Values estimated by a neural network for known or invented materials (not simulated directly)

the interface of KNb0.75Ta0.25O3 with CaTiO3, pseudomorphic on KTaO3(001) was studied in an ML model of a dielectric-dependent hybrid+SOC (remark: this method failed a lab check), where its electron barrier from the first layer into the second equals 0.70 eV.
Sr0.5Pb0.5HfO3/NaTa0.5Sb0.5O3 on BaSnO3(001) was studied in an ML model of a dielectric-dependent hybrid+SOC (remark: this method failed a lab check), where its electron barrier from the first layer into the second equals -1.05 eV.
the interface of Y0.5La0.5InO3 with Ca0.5Sr0.5SnO3, pseudomorphic on KNbO3(001) was studied in an ML model of a dielectric-dependent hybrid+SOC (remark: this method failed a lab check), where its electron barrier from the first layer into the second equals -1.07 eV.
Within an ML model of a dielectric-dependent hybrid+SOC, the interface of CaTi0.25Sn0.75O3 with YInO3, pseudomorphic on LaGa0.75Sc0.25O3(001) (remark: this method failed a lab check) is found to have an electron barrier from the first layer into the second of 0.17 eV.